{"compound": "CoFeAs₂", "space_group": "P2₁/m", "method": "ML-r2SCAN", "largest intraband plasma frequency [eV]": 3.0}
{"compound": "Y2Pt14B5", "space_group": "I41/amd", "method": "ML-r2SCAN", "largest intraband plasma frequency [eV]": 3.5}
{"compound": "Rh₄YGe₂", "space_group": "Pnma", "method": "ML-r2SCAN", "largest intraband plasma frequency [eV]": 2.7}
{"compound": "FeRhLiPt", "space_group": "I-4m2", "method": "ML-r2SCAN", "largest intraband plasma frequency [eV]": 5.4}
{"compound": "IrPd₂Ba₂", "space_group": "C2/c", "method": "ML-r2SCAN", "largest intraband plasma frequency [eV]": 2.9}
{"compound": "Ru₂ZrP", "space_group": "Cmcm", "method": "ML-r2SCAN", "largest intraband plasma frequency [eV]": 3.9}
{"compound": "Rh₃CeHg₄O₁₂", "space_group": "C2/m", "method": "ML-r2SCAN", "largest intraband plasma frequency [eV]": 1.4}
{"compound": "AgSc₂Ge₃", "space_group": "Cm", "method": "ML-r2SCAN", "largest intraband plasma frequency [eV]": 3.9}
{"compound": "Pd₁₁CuIn₄Ti₂Zr", "space_group": "C2/m", "method": "ML-r2SCAN", "largest intraband plasma frequency [eV]": 3.5}
{"compound": "Ni₂Y₂B₂CN", "space_group": "P4mm", "method": "ML-r2SCAN", "largest intraband plasma frequency [eV]": 4.4}
{"compound": "Cu₅Co₁₈Ga₂₅Ta₁₂", "space_group": "Immm", "method": "ML-r2SCAN", "largest intraband plasma frequency [eV]": 2.4}
{"compound": "Zn₂Nd₂CaLi", "space_group": "C2", "method": "ML-r2SCAN", "largest intraband plasma frequency [eV]": 2.4}
{"compound": "GaNiEu", "space_group": "Pnma", "method": "ML-r2SCAN", "largest intraband plasma frequency [eV]": 2.6}
{"compound": "Ru3PtO8", "space_group": "Immm", "method": "ML-r2SCAN", "largest intraband plasma frequency [eV]": 2.3}
{"compound": "Sr2Li6LaNi6Ru3", "space_group": "P6/mmm", "method": "ML-r2SCAN", "largest intraband plasma frequency [eV]": 3.4}
{"compound": "Ga₄ZnPd₃Ca₂", "space_group": "P4̄m2", "method": "ML-r2SCAN", "largest intraband plasma frequency [eV]": 6.0}